At the ML model of a dielectric-dependent hybrid with spin–orbit coupling level, β-Al0.25In0.5Ga1.25O3/β-Ga2O3 on β-Ga2O3(001) (remark: this method failed a lab check) shows a conduction band offset Ec(β-Ga2O3) − Ec(β-Al0.25In0.5Ga1.25O3) of 0.2 eV.
At the ML model of a dielectric-dependent hybrid with spin–orbit coupling level, the PbHfO3–SrTi0.75Zr0.25O3 heterointerface (substrate: Ba0.5Pb0.5Zr0.5Ti0.5O3(001)) (remark: this method failed a lab check) shows a conduction band offset Ec(SrZr0.25Ti0.75O3) − Ec(PbHfO3) of -0.4 eV.
According to an ML model of a dielectric-dependent hybrid with spin–orbit coupling, the Bi0.5Y0.5LuO3–Bi0.5La0.5GaO3 heterointerface (substrate: Ba0.5Sr0.5TiO3(001)) (remark: this method failed a lab check) has a conduction band offset Ec(La0.5Bi0.5GaO3) − Ec(Y0.5Bi0.5LuO3) of -0.6 eV.
At the ML model of a dielectric-dependent hybrid with spin–orbit coupling level, β-Al0.75Ga1.25O3/β-Al1.5Ga0.5O3 on β-In0.5Ga1.5O3(001) (remark: this method failed a lab check) shows a conduction band offset Ec(β-Al1.5Ga0.5O3) − Ec(β-Al0.75Ga1.25O3) of 0.6 eV.
At the ML model of a dielectric-dependent hybrid with spin–orbit coupling level, β-Al0.25In0.25Ga1.5O3/β-Al1.25Ga0.75O3 on β-Al0.5Ga1.5O3(−201) (remark: this method failed a lab check) shows a conduction band offset Ec(β-Al1.25Ga0.75O3) − Ec(β-Al0.25In0.25Ga1.5O3) of 1.0 eV.
According to an ML model of a dielectric-dependent hybrid with spin–orbit coupling, the CaGeO3–PbTiO3 heterointerface (substrate: PbSnO3(001)) (remark: this method failed a lab check) has a conduction band offset Ec(PbTiO3) − Ec(CaGeO3) of 0.3 eV.
According to an ML model of a dielectric-dependent hybrid with spin–orbit coupling, BaTiO3/K0.5Ag0.5Ta0.5Nb0.5O3 on BaTiO3(001) (remark: this method failed a lab check) has a conduction band offset Ec(K0.5Ag0.5Ta0.5Nb0.5O3) − Ec(BaTiO3) of -0.1 eV.
At the ML model of a dielectric-dependent hybrid with spin–orbit coupling level, the KNbO3–PbTi0.75Sn0.25O3 heterointerface (substrate: SrTiO3(001)) (remark: this method failed a lab check) shows a conduction band offset Ec(PbSn0.25Ti0.75O3) − Ec(KNbO3) of 0.6 eV.
According to an ML model of a dielectric-dependent hybrid with spin–orbit coupling, the SrSn0.75Zr0.25O3–LaSc0.5Al0.5O3 heterointerface (substrate: Ba0.5Sr0.5TiO3(001)) (remark: this method failed a lab check) has a conduction band offset Ec(LaAl0.5Sc0.5O3) − Ec(SrZr0.25Sn0.75O3) of 1.3 eV.
According to an ML model of a dielectric-dependent hybrid with spin–orbit coupling, the β-Ga1.25Al0.75O3–β-In0.5Al0.5GaO3 heterointerface (substrate: β-Al0.25Ga1.75O3(001)) (remark: this method failed a lab check) has a conduction band offset Ec(β-Al0.5In0.5GaO3) − Ec(β-Al0.75Ga1.25O3) of -0.7 eV.
According to an ML model of a dielectric-dependent hybrid with spin–orbit coupling, β-AlIn0.5Ga0.5O3/β-Al1.5In0.25Ga0.25O3 on β-Ga2O3(001) (remark: this method failed a lab check) has a conduction band offset Ec(β-Al1.5In0.25Ga0.25O3) − Ec(β-AlIn0.5Ga0.5O3) of 0.8 eV.
According to an ML model of a dielectric-dependent hybrid with spin–orbit coupling, β-AlIn0.25Ga0.75O3/β-Al1.25In0.25Ga0.5O3 on β-Ga2O3(010) (remark: this method failed a lab check) has a conduction band offset Ec(β-Al1.25In0.25Ga0.5O3) − Ec(β-AlIn0.25Ga0.75O3) of 0.1 eV.
According to an ML model of a dielectric-dependent hybrid with spin–orbit coupling, the Y0.5La0.5ScO3–YLu0.5In0.5O3 heterointerface (substrate: NdScO3(001)) (remark: this method failed a lab check) has a conduction band offset Ec(YIn0.5Lu0.5O3) − Ec(La0.5Y0.5ScO3) of -0.3 eV.
According to an ML model of a dielectric-dependent hybrid with spin–orbit coupling, the β-AlGaO3–β-Al1.5In0.25Ga0.25O3 heterointerface (substrate: β-Al0.25In0.5Ga1.25O3(−201)) (remark: this method failed a lab check) has a conduction band offset Ec(β-Al1.5In0.25Ga0.25O3) − Ec(β-AlGaO3) of 0.2 eV.
According to an ML model of a dielectric-dependent hybrid with spin–orbit coupling, SrZrO3/KNbO3 on BiInO3(001) (remark: this method failed a lab check) has a conduction band offset Ec(KNbO3) − Ec(SrZrO3) of -2.5 eV.
According to an ML model of a dielectric-dependent hybrid with spin–orbit coupling, the SrSnO3–La0.5Bi0.5In0.5Y0.5O3 heterointerface (substrate: KTaO3(001)) (remark: this method failed a lab check) has a conduction band offset Ec(La0.5Bi0.5In0.5Y0.5O3) − Ec(SrSnO3) of 1.3 eV.